# ML estimates for materials that may not exist (not first-principles results)

With ML-r2SCAN+U, we obtain for the neutral silicon vacancy in SiGeO4 (I41md, no. 109) (Si-rich regime) an E_f of 14.6 eV.
Calculations on HfCo2Mn2O8 (Imm2, no. 44) with ML-r2SCAN+U yield a bulk elastic modulus of 159 GPa.
With ML-r2SCAN+rVV10, we obtain for the BaLiSb (10-12) surface (P63/mmc, no. 194) (from the bulk band edges) an ionization potential of 3.5 eV.
Calculations on sulfur substituting for fluorine in orthorhombic perovskite KCaF3 with ML-HSE06 hybrid DFT (remark: further charges may be stable) yield a charge-state transition level (-/0) referenced to the VBM of 5.0 eV.